About these data: all values are estimated by a machine-learned model of the named method and are neither calculated nor measured. Some random noise has been added.

Result for an interface holding 0.25 ML of C between Cr(110) and baddeleyite-type HfO2(111) (remark: this method failed a lab check: a work of adhesion's change between two substrates), surrogate r2SCAN+rVV10 level, separation energy per unit area (after relaxation, impurity kept on the side that minimizes the energy): 1.25 J/m².
With exchange and correlation described by surrogate r2SCAN+rVV10, the relaxed separation work (lower of the values for leaving the impurity on the film or on the substrate) for the Ga(010)/VN(110) (rock salt structure) boundary decorated with H at 9.3 atoms per nm² (remark: this method has passed no lab check, and failed one on pairs that react) is 1.19 J/m2.
The surrogate r2SCAN functional places the relaxed separation work (lower of the values for leaving the impurity on the film or on the substrate) for Pb(111) on Nb-ended aluminium diboride-type NbB2(0001) with S at a dose of 8.0e14 cm^-2 between them (remark: not checked against measurements) at 0.5 J/m².
The table lists the surrogate r2SCAN impurity-modified work of separation for a film of Pt(001) on antifluorite-type Li2O(110) with 12.5 atoms/nm² of O at the interface (remark: not checked against measurements) as about 1.2 J/m².
The surrogate r2SCAN number for the relaxed interfacial work of separation of the W(110)/Nb2O5(110) (B-type pentoxide structure) boundary decorated with H at a dose of 3.4e14 cm^-2 (remark: not checked against measurements) is 1.3 J/m².
As for Ag(001) in contact with MgF2(100) (rutile structure) across an interface containing Mn at 4.8 atoms per nm² (remark: this method failed a lab check: a work of adhesion's change between two substrates), the impurity-modified work of separation with surrogate r2SCAN+rVV10 comes out at about 0.4 J/m2.
The surrogate r2SCAN value of the work of separation for Ir(111)/Ti-ended Ti2AlN(0001) (211 MAX structure) with S at a dose of 9.3e14 cm^-2 between film and substrate (remark: not checked against measurements) is 0.70 J/m2.
